Machine-learning estimates, not calculations

Formula, Symmetry, Case, Method, Remark, Result
4H-SiC, P63mc, Se on C's site next to Zn on Si's site, ML-predicted HSE, shallow levels aren't counted, trap level Et − Ev (+/0) 0.17 eV
alpha-Al2O3, #167, zirconium–tellurium complex (Zr_Al–Te_O), estimated HSE, shallow levels aren't counted, trap level Et − Ev (0/-) 6.97 eV
monoclinic ZrO2, P21/c, Al on Zr's site next to S on O's site, ML-estimated HSE, shallow levels aren't counted, trap level Et − Ev (+/-) 2.3 eV
2H-WSe2, -, bromine–beryllium complex (Br_Se–Be_W), ML-HSE, shallow levels aren't counted, trap level Et − Ev (-/2-) 0.74 eV
monoclinic HfO2, #14, copper–niobium complex (Cu_i–Nb_Hf), estimated HSE, shallow levels aren't counted, trap level Et − Ev (2+/+) 3.43 eV
HfZrO4, Pc, "interstitial Co next to interstitial Li, an ordered alloy", ML-HSE, shallow levels aren't counted, trap level Et − Ev (+/0) 4.64 eV
Si-I, -, sulfur–manganese complex (S_Si–Mn_Si), estimated HSE, shallow levels aren't counted, trap level Et − Ev (+/0) 0.97 eV
beta-Ga2O3, -, nitrogen–hydrogen complex (N_i–H_i), ML-HSE, shallow levels aren't counted, trap level Et − Ev (2+/0) 1.87 eV
α-quartz SiO2, P3221, F on O's site next to Sc on Si's site, ML-HSE, shallow levels aren't counted, trap level Et − Ev (0/2-) 6.56 eV
hexagonal GaN, -, vacancy–lutetium complex (Va_Ga–Lu_Ga), ML-HSE, shallow levels aren't counted, trap level Et − Ev (+/0) 0.61 eV
C, Fd-3m, S on C's site next to interstitial Co, ML-estimated HSE, shallow levels aren't counted, trap level Et − Ev (3+/2+) 0.64 eV
HfSiO4, #141, antimony–iron complex (Sb_Si–Fe_Si), surrogate HSE, shallow levels aren't counted, trap level Et − Ev (2+/+) 0.82 eV